{"compound": "CaHg2O3", "space_group": "P-1", "system": "Se on O's site", "method": "ML-r2SCAN with HSE06 band edges", "remark": "further charges may be stable", "(+/0) charge transition level above the VBM [eV]": 0.7}
{"compound": "amorphous La49Al37Si14 oxide", "method": "an ML model of a learned potential", "mass density (ρ) [g/cm³]": 4.7}
{"compound": "melt-quenched amorphous Hf–Ti–Ta–O (20.8 at.% Hf, 9.9 at.% Ti, 2.3 at.% Ta and 67.1 at.% O)", "method": "ML-r2SCAN+rVV10", "remark": "a learned potential made the glass", "mass density (ρ) [g/cm³]": 7.9}
{"compound": "Zr4BiSbAs2", "space_group": "P-6m2", "method": "ML-DFT-r2SCAN", "formation energy from the elements [eV atom⁻¹]": -1.0}
{"compound": "Bi2S2Se", "space_group": "R-3m", "system": "selenium monovacancy (V_Se)", "method": "ML-DD-RSH-CAM", "remark": "further charges may be stable", "(+/0) charge transition level above the VBM [eV]": 1.0}
{"compound": "nickel gallium oxide (NiGaO2)", "space_group": "I212121", "system": "temp. 300 K", "method": "ML-DFT-r2SCAN", "κ_L (isotopically pure) [W m⁻¹ K⁻¹]": 10}
{"compound": "Zr(0001) on TaN-ended TaN(10−11) (tungsten carbide structure)", "method": "ML-r2SCAN+rVV10", "remark": "this method failed a lab check", "ideal work of separation [J/m2]": 4.1}
{"compound": "a-NiHfFeP (atomic ratio Ni:Hf:Fe:P = 54:20:13:13)", "method": "ML-DFT-r2SCAN", "remark": "a learned potential made the glass", "mass density (ρ) [g/cm³]": 10.2}
{"compound": "Ba7Zn14I6F36", "space_group": "P31m", "method": "ML-DFT-HSE06", "estimated band gap [eV]": 3.7}
{"compound": "Hf3PdSb7", "space_group": "Pnma", "method": "ML-DFT-r2SCAN", "plasma frequency [eV]": 2.4}
{"compound": "Ag2AuPSe4", "space_group": "Pmn21", "system": "Au on P's site", "method": "ML-r2SCAN+rVV10 with HSE06 band edges", "remark": "further charges may be stable", "(+/0) charge transition level above the VBM [eV]": 0.2}
{"compound": "manganese indium tin oxide (MnIn2SnO6)", "space_group": "R-3", "method": "ML-DFT-r2SCAN", "low-frequency dielectric constant": 13}
{"compound": "palladium silicide (Pd2Si)", "space_group": "I4/mcm", "system": "(310) surface", "method": "ML-DFT-r2SCAN", "γ_surf [J/m2]": 1.5}
{"compound": "amorphous Ta86Zn14 oxynitride with 19% N", "method": "ML-r2SCAN+rVV10", "remark": "a learned potential made the glass", "mass density (ρ) [g/cm³]": 8.0}
{"compound": "monoclinic BiSe2 (10-1) on a cubic Si (100) substrate", "method": "ML-r2SCAN+rVV10 with HSE06 band edges", "valence band offset (BiSe2 relative to Si) [eV]": 0.1}
{"compound": "sodium actinium uranium sulfide (NaAc2US6)", "space_group": "R3", "method": "ML-r2SCAN+rVV10", "formation energy from the elements [eV atom⁻¹]": -2.1}
{"compound": "Fe-Cu compound Fe5Cu", "space_group": "Cmme", "system": "(041) surface", "method": "ML-DFT-r2SCAN", "workfunction [eV]": 4.1}
{"compound": "Mg14H14CdN2O5S2", "space_group": "C2/c", "method": "ML-r2SCAN+rVV10", "hole effective mass [m_e]": 4}
{"compound": "amorphous Si92O8 at 2.335 g/cm³", "method": "ML-r2SCAN+rVV10", "remark": "a learned potential made the glass", "energy of formation ΔE_f [eV atom⁻¹]": -0.1}
{"compound": "Mo-Ni compound Mo7Ni9", "space_group": "I4/mmm", "method": "ML-DFT-r2SCAN", "remark": "without LO-TO splitting", "highest optical phonon frequency at Γ [cm-1]": 288}
{"compound": "amorphous Ni77Si11Zr12", "method": "ML-DFT-r2SCAN", "remark": "a learned potential made the glass; the modulus is about 15% above a fully relaxed glass's", "Young's modulus [GPa]": 125}
{"compound": "GaF3", "space_group": "R-3c", "system": "(01-12) surface, from the bulk band edges", "method": "ML-r2SCAN+U", "ionization energy [eV]": 11.8}
{"compound": "Zr2GeO6", "space_group": "P-1", "system": "Ni on Ge's site", "method": "ML-r2SCAN with HSE06 band edges", "remark": "further charges may be stable", "(+/0) charge transition level above the VBM [eV]": 0.9}
{"compound": "calcium nickel silicide (Ca7Ni4Si13)", "space_group": "P4/m", "method": "ML-DFT-r2SCAN", "plasma frequency [eV]": 2.6}